Estimates, from a fitted model

Columns: ML-estimated elastic stiffness constant C12 [GPa]; ML-estimated Vickers hardness [GPa]
Fe₂.₀₄Ni₁.₉₆: 110 1.6
CoFeRu: 180 2.9
In₀.₈Pd₁.₂: 100 3.7
Cu₂SiO₄ [#227]: 130 10
Gd₃Nb₈Al₆Ga₈C₉: 80 4.6
Na₂NiAs₂F₁₄: 14 1.5
Fe₀.₆₈Ni₀.₃₂: 110 2.0
Sc₀.₃V₀.₇: 80 3.1